cubic CuMnO2 in Fd-3m
functional: ML-r²SCAN+U
incompressibility: 150 GPa

K2Cu2NpTe4 in C2/m, (11-2) surface
functional: ML-r²SCAN+rVV10
IP: 4.2 eV

non-crystalline Ge8Te71Se21 (at.%)
functional: ML-r²SCAN+rVV10
remark: a learned potential made the glass
mass density (ρ): 5.4 g cm⁻³

orthorhombic lutetium pyrogermanate in Fddd, O self-interstitial (O(i))
functional: ML-DD-RSH-CAM
remark: further charges may be stable
(+1/0) defect level above the top of the valence band: 2.6 eV